Estimated by a model fitted to DFT

- HfO2 (Pca21), Ti-on-Hf substitution adjacent to a single S atom replacing O: ML-estimated HSE06 fixed-charge binding energy (q = +4) 1.52 eV